A fitted model's guesses for materials that may not exist:

Formula	Symmetry	Case	Theory	Remark	E(+/0) - E_VBM [eV]
ZnGe₂P₂	F222	Al_Zn	ML-HSE	further charges may be stable	1.22